Q: What does ML-r2SCAN give for Hf3 In12 Ir4 Rh12 Y1 [P4/mmm, no. 123]?
A: The SOC-corrected formation energy is -0.58 eV/atom.